Machine-learning estimates, not calculations

ML-HSE gives a Zn_Al-P_N pair in 2H-aluminum nitride (remark: shallow levels aren't counted) a charge-state transition level (+4/+3) under the CBM of 5.17 eV.